Machine-learning estimates, not calculations

Within ML-estimated HSE06, the Mg_Hf-Re_Hf pair in monoclinic HfO2 (remark: shallow levels aren't counted) is found to have a CBM-referenced depth of ε(+3/+1) of 5.07 eV.